Q: What does ML-r2SCAN give for the (010) surface of orthorhombic Mg₇ZnSi₄S₁₆ (Pnnm)?
A: The ionization energy is 6.1 eV.